Surrogate-model predictions

* θ-Al₂O₃ in C2/m, (Fe_Al + Sr_Al) complex: ML-predicted HSE06 hybrid DFT pairing energy (> 0 is attractive) for (Fe_Al-Sr_Al) (q = -2) formed from Fe_Al (q = -1) + Sr_Al (q = -1) -0.32 eV
* zinc-blende InP in F-43m, Sb on In's site next to W on In's site: estimated HSE06 hybrid DFT pairing energy (> 0 is attractive) for neutral defects 0.36 eV
* diamond-cubic Ge in Fd-3m, S on Ge's site next to interstitial Co: ML-estimated HSE06 hybrid DFT pairing energy (> 0 is attractive) for neutral defects 0.74 eV
* wurtzite AlN in P63mc, Cd on Al's site next to Na on Al's site: ML-estimated HSE06 hybrid DFT pairing energy (> 0 is attractive) for neutral defects 0.46 eV
* diamond cubic Si in Fd-3m, Mn on Si's site next to Pt on Si's site: ML-predicted HSE06 hybrid DFT pairing energy (> 0 is attractive) for neutral defects 1.08 eV
* β-Si3N4 in P63/m, K on Si's site next to Si on N's site: ML-estimated HSE06 hybrid DFT pairing energy (> 0 is attractive) for n-type limit, EF = Ec -0.41 eV
* ordered Hf₀.₅Zr₀.₅O₂ in Pc, (Si_Hf + Coᵢ) complex, ordered alloy phase: surrogate HSE06 hybrid DFT pairing energy (> 0 is attractive) for (Si_Hf-Coᵢ) (q = +4) formed from Si_Hf (q = +1) + Coᵢ (q = +3) 1.2 eV
* wurtzite GaN, (Sc_Ga + Y_Ga) complex: ML-estimated HSE06 hybrid DFT pairing energy (> 0 is attractive) for EF = Ev + Eg/2 0 eV
* C-type O₃Sc₂, (Si_O + Feᵢ) complex: estimated HSE06 hybrid DFT pairing energy (> 0 is attractive) for (Si_O-Feᵢ) (q = +1) formed from Si_O (q = 0) + Feᵢ (q = +1) 1.31 eV
* zinc-blende AsGa in F-43m, (Sr_Ga + Liᵢ) complex: ML-HSE06 hybrid DFT pairing energy (> 0 is attractive) for neutral defects 1.74 eV
* cubic diamond (C), (S_C + Oᵢ) complex: estimated HSE06 hybrid DFT pairing energy (> 0 is attractive) for p-type limit, EF = Ev 0.27 eV
* hexagonal BN, (B_N + Sn_B) complex: ML-estimated HSE06 hybrid DFT pairing energy (> 0 is attractive) for (B_N-Sn_B) (q = +3) formed from B_N (q = +1) + Sn_B (q = +1) + h⁺ 1.48 eV
* baddeleyite (O₂Zr), (Al_Zr + Li_Zr) complex: ML-predicted HSE06 hybrid DFT pairing energy (> 0 is attractive) for (Al_Zr-Li_Zr) (q = -4) formed from Al_Zr (q = -1) + Li_Zr (q = -3) -0.09 eV
* zinc-blende ZnSe in F-43m, B on Zn's site next to Si on Zn's site: ML-HSE06 hybrid DFT pairing energy (> 0 is attractive) for (B_Zn-Si_Zn) (q = +3) formed from B_Zn (q = +1) + Si_Zn (q = +2) -0.45 eV
* zinc-blende ZnS in F-43m, F on S's site next to Se on S's site: ML-HSE06 hybrid DFT pairing energy (> 0 is attractive) for neutral defects 0.21 eV
* cubic BAs in F-43m, Si on B's site next to Ti on B's site: ML-HSE06 hybrid DFT pairing energy (> 0 is attractive) for n-type limit, EF = Ec 0.14 eV
* 3C-SiC in F-43m, Be on C's site next to O on C's site: ML-estimated HSE06 hybrid DFT pairing energy (> 0 is attractive) for neutral defects 4.15 eV
* tetragonal O₃SrTi, (In_Ti + Liᵢ) complex: ML-HSE06 hybrid DFT pairing energy (> 0 is attractive) for EF = Ev + Eg/2 -0.04 eV
* wurtzite ZnO in P63mc, C on Zn's site next to Re on Zn's site: estimated HSE06 hybrid DFT pairing energy (> 0 is attractive) for EF = Ev + Eg/2 -0.91 eV
* rhombohedral LaAlO3 in R-3c, I on O's site next to Mo on La's site: ML-predicted HSE06 hybrid DFT pairing energy (> 0 is attractive) for n-type limit, EF = Ec 1.64 eV
* zinc-blende GaSb in F-43m, Mg on Ga's site next to interstitial Ga: ML-HSE06 hybrid DFT pairing energy (> 0 is attractive) for neutral defects 1.26 eV
* Si2N2O in Cmc21, As on Si's site next to O on N's site: estimated HSE06 hybrid DFT pairing energy (> 0 is attractive) for n-type limit, EF = Ec 0.25 eV
* HfSiO4 in I41/amd, Cd on Hf's site next to a vacancy of Si: ML-estimated HSE06 hybrid DFT pairing energy (> 0 is attractive) for (Cd_Hf-v_Si) (q = +1) formed from Cd_Hf (q = +1) + v_Si (q = 0) 1.3 eV
* anatase O₂Ti in I4₁/amd, (F_O + Mg_Ti) complex: ML-estimated HSE06 hybrid DFT pairing energy (> 0 is attractive) for EF = Ev + Eg/2 0.39 eV